strontium tantalum rhodium germanide (SrTaRh₂Ge₃) in R3m, rhombohedral / ML-r2SCAN / crystal binding energy relative to isolated atoms: 5.17 eV per atom
Ca₂Zn₂K₂Si₃O₁₁ in Imma, orthorhombic / ML-r2SCAN / effective longitudinal optical phonon frequency: 55.6 meV
TiSi₂(010) [Cmcm] contact to CaSnO₃(100) [Pnma] / ML-r2SCAN+rVV10 with HSE06 band edges (remark: this method failed a lab check) / p-type barrier height: 4.07 eV
V10Zn2Ga3Sn in P3m1 / ML-r2SCAN / DFT+SOC formation energy: -0.14 eV per atom